Approximate values: calculated results with some random noise added.

At the approximate r2SCAN level, the upper bound to the energy barrier for migration in three dimensions for As migration by the interstitial mechanism in Ga2O3 (C2/m, β-phase, charge +3) is 2.3 eV.
[approximate r2SCAN] The upper bound to the energy barrier for migration in three dimensions for C_i diffusion in monoclinic hafnium(IV) oxide (P2_1/c, q=-2) is about 2.68 eV.
Going by approximate r2SCAN, the upper bound to the energy barrier for migration in three dimensions for B_i diffusion in monoclinic zirconium(IV) oxide (P2_1/c, q=+3) should be about 2.67 eV.
This section concerns migration of the B_Si–V_Si pair in C54 titanium disilicide (Fddd), whose upper bound to the energy barrier for migration in three dimensions in approximate r2SCAN is about 1.2 eV.
With approximate r2SCAN, the upper bound to the energy barrier for migration in three dimensions for In_i diffusion in rutile tin(IV) oxide (P4_2/mnm, q=+3) is about 1.7 eV.
In the approximate r2SCAN description of migration of the Ga_Zn–V_Zn pair in wurtzite zinc monoxide (P6_3mc, q=-1), the upper bound to the energy barrier for migration in three dimensions is 1.49 eV.
The two-dimensional migration barrier ΔE_m in the (0 1 0) plane (upper limit) for Zn migration by the interstitial mechanism in HfZrO4 (Pc, ordered ferroelectric, charge +2), according to approximate r2SCAN, is 2.43 eV.
Turning to Co_i diffusion in rhombohedral yttrium oxide fluoride (R-3m, q=+1, unpaired electrons: 2) (remark: In r2SCAN the search met a form with two or more host atoms on other elements' sites, 1.6 eV under the path's top), the approximate r2SCAN upper bound to the energy barrier for migration in three dimensions amounts to about 3.11 eV.
Within the approximate r2SCAN approximation, the two-dimensional migration barrier ΔE_m in the (0 1 0) plane (upper limit) for As_i diffusion in polar orthorhombic hafnium(IV) oxide (Pca2_1, q=+5) takes the value about 2.91 eV.
[approximate r2SCAN] The upper bound to the energy barrier for migration in three dimensions for Na_i diffusion in ordered zinc-blende In0.5Ga0.5As (P-4m2, q=+1) is 0.66 eV.
For N_i diffusion in θ-aluminum(III) oxide (C2/m, q=-1), the approximate r2SCAN upper bound to the energy barrier for migration in three dimensions is about 2.8 eV.
With exchange and correlation described by approximate r2SCAN, the two-dimensional migration barrier ΔE_m in the (1 0 0) plane (upper limit) for migration of the F_N–V_N pair in orthorhombic disilicon dinitride oxide (Cmc2_1, q=+3) (remark: r2SCAN's barrier changed by -0.31 eV from the smaller supercell to the larger, so it may not be converged in the cell's size; The guest and the vacancy have formal charges of one sign, so they may repel, and be kept together only by the definition; At the highest saddle the closed shell isn't the lowest electronic state) is 4.29 eV.
The approximate r2SCAN value of the upper bound to the energy barrier for migration in three dimensions for H_i diffusion in rhombohedral lanthanum aluminium oxide (R-3c, q=-1) is 1.54 eV.
